According to ML-r²SCAN, II-Nb<sub>2</sub>Ni<sub>4</sub>O<sub>9</sub> has a lead of parallel spins over the best other order of -27 meV per magnetic atom. According to ML-r²SCAN, TaCo<sub>2</sub>Si (P4/mmm, no. 123) has a lead of parallel spins over the best other order of -3 meV per magnetic atom.